Machine-learning estimates, not calculations

TiO2 (112) [I41/amd] deposited on tetragonal Ba3SiO5 (110) | estimated r2SCAN+rVV10 | work of separation 1.5 J/m²
cubic Cu3Au (110) deposited on tetragonal Nb3B2 (110) | estimated r2SCAN+rVV10 | work of separation 3.91 J/m²
monoclinic TaSb2 (001) deposited on hcp Er (0001) | estimated r2SCAN+rVV10 | work of separation 3.27 J/m²
Pm-3m YPt3(110) on Fm-3m PaN(100) | estimated r2SCAN+rVV10 | work of separation 4.1 J/m²
cubic SrHg (100) deposited on MgCu2-type HfMo2 (110) | estimated r2SCAN+rVV10 | work of separation 2.56 J/m²
interface between Pt (001) and Mo2N (100) (anti-anatase structure) | estimated r2SCAN+rVV10 (remark: this method has passed no lab check, and failed one on pairs that react) | work of separation 4.28 J/m²
cubic YPt3 (100) deposited on tetragonal Ti5Te4 (110) | estimated r2SCAN+rVV10 | work of separation 2.25 J/m²
tetragonal TiH2 (101) deposited on tetragonal CoPt (100) | estimated r2SCAN+rVV10 | work of separation 3.93 J/m²
hexagonal TiB2 (10-11) deposited on orthorhombic CaTi2O4 (010) | estimated r2SCAN+rVV10 | work of separation 2.12 J/m²
interface between RuAl (110) and YTaO4 (−111) (M′-fergusonite structure) | estimated r2SCAN+rVV10 (remark: this method failed a lab check: a work of adhesion's change between two substrates) | work of separation 1.19 J/m²
cubic LaZn (110) deposited on cubic Xe (110) | estimated r2SCAN+rVV10 (remark: this method failed a lab check: work of separation) | work of separation 0.16 J/m²
R-3 Ba2BiSbO6(11-20) on P42/mnm MnO2(100) | estimated r2SCAN+rVV10 | work of separation 1.46 J/m²
cubic ScAs (100) deposited on tetragonal CuGaS2 (110) | estimated r2SCAN+rVV10 (remark: this method failed a lab check: work of separation) | work of separation 0.95 J/m²
Pnnm RuAs2(001) on F-43m SiC(111)A | estimated r2SCAN+rVV10 | work of separation 3.35 J/m²
layered perovskite Ca3Ti2O7 (100) deposited on cubic GaAs (110) | estimated r2SCAN+rVV10 | work of separation 0.59 J/m²
interface between Ni (001) and N-terminated TaN (0001) (tungsten carbide structure) | estimated r2SCAN+rVV10 (remark: this method has passed no lab check, and failed one on pairs that react) | work of separation 4.1 J/m²
P213 CoSi(110) on P63/mcm Hf5Ge3(10-10) | estimated r2SCAN+rVV10 | work of separation 4.02 J/m²
cubic Ti2C (110) deposited on cubic MgRh2O4 (110) | estimated r2SCAN+rVV10 (remark: this method failed a lab check: work of separation) | work of separation 6.56 J/m²
Ir(001) on ReB2(11−20) (rhenium diboride structure) | estimated r2SCAN+rVV10 (remark: this method has passed no lab check, and failed one on pairs that react) | work of separation 5.8 J/m²
Co(0001) on Mo-ended Mo3Si(001) (A15 structure) | estimated r2SCAN+rVV10 (remark: this method has passed no lab check, and failed one on pairs that react) | work of separation 3.86 J/m²
Cmcm YSi(111) on P63/mmc Ru(10-10) | estimated r2SCAN+rVV10 | work of separation 3.79 J/m²
CuAu-I-type MnPt (110) deposited on α-Co2Si (001) | estimated r2SCAN+rVV10 | work of separation 3.69 J/m²
cubic NbO (100) deposited on cubic LaSb (100) | estimated r2SCAN+rVV10 | work of separation 1.62 J/m²
Fm-3m ErAs(100) on P6/mmm NbB2(0001) | estimated r2SCAN+rVV10 | work of separation 2.79 J/m²
tetragonal Ni2B (110) deposited on cubic LaSe (100) | estimated r2SCAN+rVV10 | work of separation 2.34 J/m²
cubic Mo3Ga (110) deposited on tetragonal AlInAs2 (112) [zincblende (110)] | estimated r2SCAN+rVV10 (remark: this method failed a lab check: work of separation) | work of separation 2.99 J/m²
orthorhombic Ti9Se2 (010) deposited on cubic ScAl3 (111) | estimated r2SCAN+rVV10 | work of separation 2.18 J/m²
cubic SrTl (111) deposited on Nowotny–Juza LiZnP (110) | estimated r2SCAN+rVV10 (remark: this method failed a lab check: work of separation) | work of separation 0.89 J/m²
tetragonal Mo3B2 (110) deposited on hexagonal ScB2 (0001) | estimated r2SCAN+rVV10 | work of separation 6.35 J/m²
cubic LuMg (100) deposited on cubic LuPd (110) | estimated r2SCAN+rVV10 | work of separation 2.27 J/m²
CrB-type NiB (010) deposited on orthorhombic Cu2SnTe3 (010) | estimated r2SCAN+rVV10 | work of separation 1.19 J/m²
P6/mmm NbAu2(10-11) on Pm-3m TbZn(110) | estimated r2SCAN+rVV10 | work of separation 3.04 J/m²